Machine-learning estimates, not calculations

compound, symmetry, system, method, result
SiC, P63mc, "Mg migration by the interstitial mechanism, 4H, charge +2", ML-predicted r2SCAN, migration barrier 2.39 eV
Al2O3, R-3c, "As_int in charge state +1, corundum", surrogate r2SCAN, activation energy for migration 2.15 eV